Estimates from a network trained on simulations for possibly hypothetical materials (not calculations):

ML-HSE06 run on C18H12Cl2N2O (P-1, No. 2) finished: estimated band-gap energy = 3.24 eV
ML-HSE06 run on Cs2O8P2Sn (P212121, No. 19) finished: estimated band-gap energy = 5.49 eV
ML-HSE06 run on ClIKLi (P1, No. 1) finished: estimated band-gap energy = 5.27 eV
ML-HSE06 run on K2RuW5O19 (P-3) finished: estimated band-gap energy = 0.93 eV
ML-HSE06 run on CuAg7(P2F7)4 (P1) finished: estimated band-gap energy = 2.27 eV
ML-HSE06 run on ClF4V2 (Im-3m, No. 229) finished: estimated band-gap energy = 0.00 eV
ML-HSE06 run on Ba3O5Ti (P4/nmm, No. 129) finished: estimated band-gap energy = 3.94 eV
ML-HSE06 run on AgRhS2 (R-3m, No. 166) finished: estimated band-gap energy = 1.65 eV
ML-HSE06 run on Al6As4Te3 (Cc, No. 9) finished: estimated band-gap energy = 1.74 eV
ML-HSE06 run on Ca2AgO3 (C2/c) finished: estimated band-gap energy = 1.23 eV
ML-HSE06 run on ordered Cd0.5Zn1.5I3 (P21/m, No. 11) finished: estimated band-gap energy = 3.04 eV
ML-HSE06 run on In2MgP4Si (I-4, No. 82) finished: estimated band-gap energy = 2.25 eV
ML-HSE06 run on Ni5O12Zn6 (P2/c, No. 13) finished: estimated band-gap energy = 0.95 eV
ML-HSE06 run on InK6P3 (Cm, No. 8) finished: estimated band-gap energy = 1.28 eV
ML-DD-r²SCANH with spin-orbit coupling run on C6H12N4OS (P-1, No. 2) finished: estimated band-gap energy = 5.88 eV
ML-HSE06 run on RbMnPuO6 (P312) finished: estimated band-gap energy = 2.50 eV